ML-HSE06 with spin–orbit coupling predicts that the Si$_{1-x}$Ge$_{x}$ (x = 0.5)/Si$_{1-x}$Ge$_{x}$ (x = 0.09375) heterojunction grown on Si$_{0.75}$Ge$_{0.25}$(001) (remark: this method failed a lab check) has a hole barrier from the first layer into the second of 0.35 eV.
ML-HSE06 with spin–orbit coupling gives Zn0.9375Cd0.0625S0.625Te0.375/Hg0.3125Cd0.6875S on Zn0.75Cd0.25Se(001) (remark: this method failed a lab check) a hole barrier from the first layer into the second of 0.73 eV.
ML-HSE06 with spin–orbit coupling predicts that the GaAs$_{1-x}$P$_{x}$ (x = 0.125)/Hg$_{0.1875}$Cd$_{0.1875}$Mg$_{0.625}$S heterojunction grown on GaAs(110) (remark: this method failed a lab check) has a hole barrier from the first layer into the second of 1.74 eV.
ML-HSE06 with spin–orbit coupling predicts that the Al$_{x}$Ga$_{1-x}$As (x = 0.5625)/Al$_{0.5}$Ga$_{0.5}$As$_{0.875}$P$_{0.125}$ heterojunction grown on GaP$_{0.5625}$Sb$_{0.4375}$(001) (remark: this method failed a lab check) has a hole barrier from the first layer into the second of -0.01 eV.
ML-HSE06 with spin–orbit coupling gives the GaAs$_{1-x}$Sb$_{x}$ (x = 0.75)/AlSb heterojunction grown on In$_{0.49}$Ga$_{0.51}$As(110) (remark: this method failed a lab check) a hole barrier from the first layer into the second of 0.19 eV.
ML-HSE06 with spin–orbit coupling gives the In$_{0.4375}$Al$_{0.0625}$Ga$_{0.5}$As/MgS$_{0.125}$Se$_{0.625}$Te$_{0.25}$ heterojunction grown on InP(001) (remark: this method failed a lab check) a hole barrier from the first layer into the second of 1.13 eV.
ML-HSE06 with spin–orbit coupling predicts that GaAs/Zn0.1875Mg0.8125S on GaAs(001) (remark: this method failed a lab check) has a hole barrier from the first layer into the second of 2.33 eV.
ML-HSE06 with spin–orbit coupling gives the In$_{0.1875}$Al$_{0.125}$Ga$_{0.6875}$As/MgSe heterojunction grown on AlAs$_{0.625}$P$_{0.375}$(001) (remark: this method failed a lab check) a hole barrier from the first layer into the second of 1.81 eV.